Q: What does ML-r2SCAN give for Mn4SiTeMo4 in I4/mmm?
A: The direction-averaged coefficient of linear thermal expansion (CLTE) at room temperature is 11 ppm/K.

Task: estimate the ML-r2SCAN result for Sr₂Ca₆SnPb₄O₁₈ in Pbam.
Answer: direction-averaged coefficient of linear thermal expansion (CLTE) at room temperature 10 ppm/K

Task: estimate the ML-r2SCAN result for divanadium pentasulfide in C2/c.
Answer: direction-averaged coefficient of linear thermal expansion (CLTE) at room temperature 13 ppm/K

Q: What does ML-r2SCAN+rVV10, quasi-harmonic to first order give for Y₆HfS₈ in Cm?
A: The average linear CTE at room temperature (r2SCAN) is 10 ppm/K.

Task: estimate the ML-r2SCAN result for V₂GaC in P6₃/mmc.
Answer: direction-averaged coefficient of linear thermal expansion (CLTE) at room temperature 8 ppm/K

Q: What does ML-r2SCAN, quasi-harmonic to first order give for ScNi₃Ge₂ in P6₃/mmc?
A: The average linear CTE at room temperature (r2SCAN) is 13 ppm/K.

Q: What does ML-r2SCAN, quasi-harmonic to first order give for ordered Sr₀.₅Ca₀.₅SiP₂ in P4/mnc?
A: The average linear CTE at room temperature (r2SCAN) is 13 ppm/K.

Task: estimate the ML-r2SCAN, quasi-harmonic to first order result for La2In3GaCu2Ni8 in R-3m.
Answer: average linear CTE at room temperature (r2SCAN) 14 ppm/K